Estimated by a model fitted to DFT

| Crystal | Theory | Remark | Result |
|---|---|---|---|
| ScNi2(111) (Fd-3m)/Be(0001) (P6_3/mmc) | ML-predicted r2SCAN+rVV10 | - | work of separation (WoS) 4.23 J/m2 |
| Fm-3m Ag(110) on Pm-3n Mo3Ge(100) | ML-predicted r2SCAN+rVV10 | - | work of separation (WoS) 2.71 J/m2 |
| Pnma Pt3Ge2(001) on P63mc ZnS(10-10) | ML-predicted r2SCAN+rVV10 | this method failed a lab check: work of separation | work of separation (WoS) 0.9 J/m2 |
| ScSi(010) (Cmcm)/NdS(100) (Fm-3m) | ML-predicted r2SCAN+rVV10 | - | work of separation (WoS) 1.15 J/m2 |
| W2C(010) (Pbcn)/MgTe(10-10) (P6_3mc) | ML-predicted r2SCAN+rVV10 | this method failed a lab check: work of separation | work of separation (WoS) 1.78 J/m2 |
| Pd20Te7(01-12) (R-3)/Rb2Se(110) (Fm-3m) | ML-predicted r2SCAN+rVV10 | this method failed a lab check: work of separation | work of separation (WoS) 0.93 J/m2 |
| InTaO4(010) (P2/c)/LiZnN(110) (F-43m) | ML-predicted r2SCAN+rVV10 | - | work of separation (WoS) 1.51 J/m2 |
| SnF3(110) (Fm-3m)/CoO(100) (Fm-3m) | ML-predicted r2SCAN+rVV10 | - | work of separation (WoS) 1.05 J/m2 |
| Bi2MgO6(100) (P4_2/mnm)/Zr3GeO8(001) (I-42m) | ML-predicted r2SCAN+rVV10 | - | work of separation (WoS) 1.24 J/m2 |
| RbH(100) (Fm-3m)/MoTe2(0001) (P6_3/mmc) | ML-predicted r2SCAN+rVV10 | - | work of separation (WoS) 0.3 J/m2 |
| NiSb(10-11) (P6_3/mmc)/TiTc(111) (Pm-3m) | ML-predicted r2SCAN+rVV10 | - | work of separation (WoS) 3.79 J/m2 |
| YbHg(100) (Pm-3m)/Rh(111) (Fm-3m) | ML-predicted r2SCAN+rVV10 | - | work of separation (WoS) 3.48 J/m2 |
| TaB(010) (Cmcm)/YAg(100) (Pm-3m) | ML-predicted r2SCAN+rVV10 | - | work of separation (WoS) 3.71 J/m2 |
| R-3m YOF(0001) on Fm-3m Li3Sb(100) | ML-predicted r2SCAN+rVV10 | - | work of separation (WoS) 0.54 J/m2 |
| Na(100) (Im-3m)/ZrC(100) (Fm-3m) | ML-predicted r2SCAN+rVV10 | - | work of separation (WoS) 0.78 J/m2 |
| BaAg5(10-10) (P6/mmm)/AlO2H(100) (Pnma) | ML-predicted r2SCAN+rVV10 | this method failed a lab check: work of separation | work of separation (WoS) 0.66 J/m2 |
| Tm(0001) (P6_3/mmc)/TiGe2(111) (Fddd) | ML-predicted r2SCAN+rVV10 | - | work of separation (WoS) 3.1 J/m2 |
| Nb3Au(111) (Pm-3n)/PbS(111) (Fm-3m) | ML-predicted r2SCAN+rVV10 | this method failed a lab check: work of separation | work of separation (WoS) 2.45 J/m2 |
| AgMg(110) coating on B-terminated Mo2B(001) | ML-predicted r2SCAN+rVV10 | this method has passed no lab check, and failed one on pairs that react | interfacial cleavage energy 2.67 J/m2 |
| I4/mmm SrGa4(112) on Fm-3m TbTe(100) | ML-predicted r2SCAN+rVV10 | - | work of separation (WoS) 1.07 J/m2 |
| MnAs(10-10) (P6_3/mmc)/NiGe(001) (Pnma) | ML-predicted r2SCAN+rVV10 | - | work of separation (WoS) 1.62 J/m2 |
| Pd3S(001) (Cmcm)/LaAlO3(110) (Pm-3m) | ML-predicted r2SCAN+rVV10 | this method failed a lab check: work of separation | work of separation (WoS) 1.23 J/m2 |
| ScB2(0001) (P6/mmm)/FeNi3(111) (Pm-3m) | ML-predicted r2SCAN+rVV10 | - | work of separation (WoS) 5.33 J/m2 |
| P63mc CdBr2(0001) [4H polytype] on Fm-3m MgO(100) | ML-predicted r2SCAN+rVV10 | - | work of separation (WoS) 0.25 J/m2 |
| Fm-3m Yb(111) on Pm-3m FeRh(110) | ML-predicted r2SCAN+rVV10 | - | work of separation (WoS) 2.38 J/m2 |
| Zn(0001) coating on TiSi(210) | ML-predicted r2SCAN+rVV10 | this method has passed no lab check, and failed one on pairs that react | interfacial cleavage energy 1.91 J/m2 |
| WN(10-12) (P-6m2)/CaAg(001) (Cmcm) | ML-predicted r2SCAN+rVV10 | - | work of separation (WoS) 2.42 J/m2 |
| Sc(0001) coating on ZrO2-terminated BaZrO3(001) | ML-predicted r2SCAN+rVV10 | this method failed a lab check: a work of adhesion's change between two substrates | interfacial cleavage energy 1.83 J/m2 |
| CoPt(101) (P4/mmm)/PtSb(10-10) (P6_3/mmc) | ML-predicted r2SCAN+rVV10 | - | work of separation (WoS) 1.94 J/m2 |
| Sc3InN(111) (Pm-3m)/Er(10-11) (P6_3/mmc) | ML-predicted r2SCAN+rVV10 | - | work of separation (WoS) 2.8 J/m2 |
| YGe3(010) (Cmcm)/Nb2GaC(0001) (P6_3/mmc) | ML-predicted r2SCAN+rVV10 | - | work of separation (WoS) 4.63 J/m2 |
| I4/mmm VNi3(001) on Fd-3m LaNi2(110) | ML-predicted r2SCAN+rVV10 | - | work of separation (WoS) 3.82 J/m2 |